Neural-network predictions for known or invented materials:

compound  space group  system  method  remark  result
amorphous Ge10Te84Se6  -  -  ML-r²SCAN+rVV10  a learned potential made the glass  Young's modulus 19 GPa
HfRh4Be3  P4/mmm, #123  (100) surface  ML-r2SCAN  -  surface energy γ 2.4 J/m²
Re(10-11) contact to CsGeI3(11-20)  -  -  ML-r²SCAN+rVV10 with HSE06 band edges  this method failed a lab check  n-SBH 1.0 eV
amorphous SiO2/HfO2 with an oxide layer of 75% Ba and 25% In  -  -  ML-r2SCAN  a learned potential made the glass; this method failed a lab check; the HfO2 is largely crystalline  threshold voltage shift ΔV_th -1.15 V